## germanium-silicon-sulfur glass (11 at.% Ge, 19 at.% Si and 70 at.% S)
an ML model of a learned potential results
ρ: 1.83 g/cc